Crystal & Space group & Functional & Plasmonic quality −ε1/ε2 at 633 nm \\
\hline
Zn$_{5}$AgPd$_{2}$Mg$_{2}$ & P4/mbm, #127 & ML-r²SCAN & 1.51 \\